Properties predicted by machine learning for materials that may not exist (not calculations).

[ML-r2SCAN] amorphous As53Y25Ta22 oxynitride with 37% N (remark: a learned potential made the glass): E_form = -1.97 eV per atom
[ML-r2SCAN] SiTaLaOx glass (Si:Ta:La = 73:19:8) (remark: a learned potential made the glass): E_form = -2.98 eV per atom
[ML-r2SCAN+D3] Ge–Sb–Te–Se glass (4 at.% Ge, 37 at.% Sb, 16 at.% Te and 43 at.% Se) (remark: a learned potential made the glass): E_form = -0.13 eV per atom
[ML-r2SCAN+D3] Sb–Te–S glass (17 at.% Sb, 10 at.% Te and 73 at.% S) (remark: a learned potential made the glass): E_form = -0.02 eV per atom
[ML-r2SCAN] SiLaAlOx glass (Si:La:Al = 46:45:9) (remark: a learned potential made the glass): E_form = -3.35 eV per atom
[ML-r2SCAN] amorphous As69Y31 oxynitride with 27% N (remark: a learned potential made the glass): E_form = -2.01 eV per atom
[ML-r2SCAN] amorphous Ir74Si13Ti13 oxide (remark: a learned potential made the glass): E_form = -2.01 eV per atom
[ML-r2SCAN+D3] Ge–As–Se glass (14 at.% Ge, 19 at.% As and 67 at.% Se) (remark: a learned potential made the glass): E_form = -0.08 eV per atom
[ML-r2SCAN] GeYLaOx glass (Ge:Y:La = 81:13:6) (remark: a learned potential made the glass): E_form = -2.36 eV per atom
[ML-r2SCAN] Ge-La-Ti-O-N glass (cation ratio Ge:La:Ti = 83:12:5, N/(N+O) = 0.09) (remark: a learned potential made the glass): E_form = -2.16 eV per atom
[ML-r2SCAN+D3] amorphous Ge37Si7Ga56 (remark: a learned potential made the glass): E_form = -0.34 eV per atom
[ML-r2SCAN] amorphous Si56Sr44 oxide (remark: a learned potential made the glass): E_form = -3.13 eV per atom
[ML-r2SCAN] TiLaSiOx glass (Ti:La:Si = 41:32:27) (remark: a learned potential made the glass): E_form = -3.26 eV per atom
[ML-r2SCAN] Si-Sc-Al-O-N glass (cation ratio Si:Sc:Al = 68:23:9, N/(N+O) = 0.33) (remark: a learned potential made the glass): E_form = -2.42 eV per atom
[ML-r2SCAN] Al-Si-O-N glass (cation ratio Al:Si = 55:45, N/(N+O) = 0.39) (remark: a learned potential made the glass): E_form = -2.23 eV per atom
[ML-r2SCAN] Si-Ti-O-N glass (cation ratio Si:Ti = 81:19, N/(N+O) = 0.33) (remark: a learned potential made the glass): E_form = -2.24 eV per atom
[ML-r2SCAN] amorphous Se72La18Mg10 oxynitride with 36% N (remark: a learned potential made the glass): E_form = -1.50 eV per atom
[ML-r2SCAN] amorphous Mg62Si31Al7 oxide (remark: a learned potential made the glass): E_form = -2.93 eV per atom
[ML-r2SCAN] Si-Sr-Y-O-N glass (cation ratio Si:Sr:Y = 49:41:10, N/(N+O) = 0.22) (remark: a learned potential made the glass): E_form = -2.77 eV per atom
[ML-r2SCAN] amorphous Si53Mg40Fe7 oxide (remark: a learned potential made the glass): E_form = -2.87 eV per atom
[ML-r2SCAN+D3] Ge–As–Se glass (7 at.% Ge, 14 at.% As and 79 at.% Se) (remark: a learned potential made the glass): E_form = -0.01 eV per atom
[ML-r2SCAN+D3] Ga–As–Se–S glass (10 at.% Ga, 55 at.% As, 7 at.% Se and 28 at.% S) (remark: a learned potential made the glass): E_form = -0.11 eV per atom
[ML-r2SCAN] La-Ge-Al-O-N glass (cation ratio La:Ge:Al = 45:43:12, N/(N+O) = 0.27) (remark: a learned potential made the glass): E_form = -2.45 eV per atom
[ML-r2SCAN] Si-Al-Sc-O-N glass (cation ratio Si:Al:Sc = 67:23:10, N/(N+O) = 0.22) (remark: a learned potential made the glass): E_form = -2.56 eV per atom